PrS2Br2 [C2/m, no. 12] by ML-r²SCAN + SOC (remark: 4f levels left out) => r²SCAN bandgap including SOC 1.8 eV